Calculated results with some random noise added

formula	space group	case	functional	(−/+) CTL above the VBM [eV]
polar orthorhombic HfO2	Pca21, orthorhombic	F(O)-Si(Hf) pair	approximate HSE06	4.87